Calculated results with some random noise added

zinc-blende GaP (F-43m), 1NN complex of the Cd-on-Ga substitution with a single Ga vacancy by approximate HSE06 (remark: Cd_Ga–v_Ga can rearrange into a lower defect) => E_C − ε(-2/-3) 0.72 eV
α-quartz SiO2, Ga at a Si site next to a Li atom at an interstitial site by approximate HSE06 (remark: Ga_Si–Li_i(-2) can rearrange into a lower defect; the host may rearrange around Ga_Si–Li_i(-2); some electrons of Ga_Si–Li_i(-2) may be the host's own; Ga_Si–Li_i can rearrange into a lower defect; the host may rearrange around Li_i(-1)) => energy lowering upon pairing, Ga_Si(-1) + Li_i(-1) → Ga_Si–Li_i(-2) -0.2 eV
4H-SiC (P63mc), F on C's site next to Si on C's site by approximate HSE06 => energy of the 0/-1 transition above the valence band top 2.43 eV
theta-Al2O3, substitutional Si on the Al site directly beside the N_O substitutional defect by approximate HSE06 => location of ε(+2/+1) above the valence band edge 0.74 eV